Learned estimates of DFT results for real and hypothetical materials:

We ran ML-r2SCAN on the VPtAlC (10-10) surface (P-3m1) and found that its surface formation energy is 1.86 J m⁻². We ran ML-r2SCAN on Mg3V3InGeH6 (P3) and found that its predicted band-gap energy is 0.00 eV. We ran ML-HSE06 with spin-orbit coupling where it matters, averaged at 300 K, over all directions on Cu2MgSnS4 (P4/n) and found that its HSE06 mean hole effective mass m_h* is 1.25 mₑ. When RbErO2(0001) [R-3m] on CdS(111)A [F-43m] is calculated with ML-r²SCAN+rVV10 (remark: this method failed a lab check), the interface separation energy is 0.33 J m⁻². We ran ML-r²SCAN+rVV10 on the Sb(0001)/MgCO3(10−14) interface (remark: this method failed a lab check) and found that its work of interfacial separation per unit area is 0.24 J m⁻². We ran ML-RPBE on the LiPbTe2 (100) surface (I41md) and found that its carbon adsorption energy calculated with the RPBE functional is 4.47 eV. We ran ML-r²SCAN+rVV10 on I4/mmm In(101) on Pnma LaGaO3(100) (remark: this method failed a lab check) and found that its interface separation energy is 0.73 J m⁻². We ran ML-r2SCAN on CaTiSn4O9 (P-3) and found that its r2SCAN electronic dielectric constant is 4.56. We ran ML-DD-RSH-CAM on a Ta interstitial in LaTaO4 (P2/c) (remark: further charges may be stable) and found that its (0/-1) thermodynamic transition level above the valence band edge is 5.62 eV. When Cl on S's site in ZrS3 (P21/m) is calculated with ML-HSE06 (remark: further charges may be stable), the (+1/0) thermodynamic transition level above the valence band edge is 1.92 eV. When monolayer GaTe/IrTe2 is calculated with ML-r²SCAN+rVV10, the rigid work of separation is 0.27 J m⁻². When AgGeNbO5 (C2/c) is calculated with ML-r²SCAN+rVV10, the effective mass of a hole (m*_h) is 6.0 mₑ. We ran ML-r²SCAN+rVV10 on Cs2PbTeSe (P21/m) and found that its effective mass of a hole (m*_h) is 0.97 mₑ. When Mg3Al4Si2AgN9 (P42nm) is calculated with ML-r²SCAN+rVV10, the predicted band-gap energy is 2.35 eV. We ran ML-r2SCAN on In3Ga8Sn3 (Pmm2) and found that its bare plasma frequency ω_pl is 6.79 eV. We ran ML-r²SCAN, quasi-harmonic to first order on YV(HO3)2 (C2/c) and found that its mean linear thermal expansion coefficient at 300 K from r2SCAN is 7.9 ×10⁻⁶ K⁻¹.